{"compound": "β-AlGaO3/β-Al0.5In0.25Ga1.25O3 on β-Ga2O3(001)", "method": "an ML model of a dielectric-dependent hybrid+SOC", "remark": "this method failed a lab check", "conduction band lineup (β-Al0.5In0.25Ga1.25O3 measured from β-AlGaO3) [eV]": -0.71}
{"compound": "Ag0.5K0.5SbO3/PbSn0.5Zr0.5O3, coherently strained to (001)-oriented NaTaO3", "method": "an ML model of a dielectric-dependent hybrid+SOC", "remark": "this method failed a lab check", "conduction band lineup (PbZr0.5Sn0.5O3 measured from K0.5Ag0.5SbO3) [eV]": 2.32}
{"compound": "Sr0.5Pb0.5TiO3/PbTiO3 on BaSn0.5Ti0.5O3(001)", "method": "an ML model of a dielectric-dependent hybrid+SOC", "remark": "this method failed a lab check", "conduction band lineup (PbTiO3 measured from Sr0.5Pb0.5TiO3) [eV]": -0.10}
{"compound": "Ba0.5Pb0.5Zr0.5Hf0.5O3/LaScO3, coherently strained to (001)-oriented SrHfO3", "method": "an ML model of a dielectric-dependent hybrid+SOC", "remark": "this method failed a lab check", "conduction band lineup (LaScO3 measured from Ba0.5Pb0.5Zr0.5Hf0.5O3) [eV]": 1.48}
{"compound": "β-Ga0.75Al1.25O3/β-Ga1.75In0.25O3, coherently strained to (−201)-oriented β-Ga2O3", "method": "an ML model of a dielectric-dependent hybrid+SOC", "remark": "this method failed a lab check", "conduction band lineup (β-In0.25Ga1.75O3 measured from β-Al1.25Ga0.75O3) [eV]": -1.08}
{"compound": "KSb0.25Nb0.75O3/SrGe0.75Ti0.25O3, coherently strained to (001)-oriented LaAl0.75Sc0.25O3", "method": "an ML model of a dielectric-dependent hybrid+SOC", "remark": "this method failed a lab check", "conduction band lineup (SrTi0.25Ge0.75O3 measured from KNb0.75Sb0.25O3) [eV]": 1.36}
{"compound": "BiSc0.5Al0.5O3/SrTi0.25Sn0.75O3, coherently strained to (001)-oriented PbHfO3", "method": "an ML model of a dielectric-dependent hybrid+SOC", "remark": "this method failed a lab check", "conduction band lineup (SrSn0.75Ti0.25O3 measured from BiAl0.5Sc0.5O3) [eV]": 0.74}
{"compound": "PbSnO3/LaYO3 on BaSnO3(001)", "method": "an ML model of a dielectric-dependent hybrid+SOC", "remark": "this method failed a lab check", "conduction band lineup (LaYO3 measured from PbSnO3) [eV]": 3.35}
{"compound": "AgTaO3/SrSn0.25Hf0.75O3, coherently strained to (001)-oriented AgTaO3", "method": "an ML model of a dielectric-dependent hybrid+SOC", "remark": "this method failed a lab check", "conduction band lineup (SrHf0.75Sn0.25O3 measured from AgTaO3) [eV]": 2.43}
{"compound": "KTaO3/SrHfO3, coherently strained to (001)-oriented NdScO3", "method": "an ML model of a dielectric-dependent hybrid+SOC", "remark": "this method failed a lab check", "conduction band lineup (SrHfO3 measured from KTaO3) [eV]": 2.35}
{"compound": "KTaO3/BaTi0.75Ge0.25O3 on Ba0.5Pb0.5Sn0.5Ti0.5O3(001)", "method": "an ML model of a dielectric-dependent hybrid+SOC", "remark": "this method failed a lab check", "conduction band lineup (BaTi0.75Ge0.25O3 measured from KTaO3) [eV]": -0.22}
{"compound": "β-Ga1.25Al0.75O3/β-Al0.5In0.25Ga1.25O3, coherently strained to (010)-oriented β-Al0.5Ga1.5O3", "method": "an ML model of a dielectric-dependent hybrid+SOC", "remark": "this method failed a lab check", "conduction band lineup (β-Al0.5In0.25Ga1.25O3 measured from β-Al0.75Ga1.25O3) [eV]": -0.60}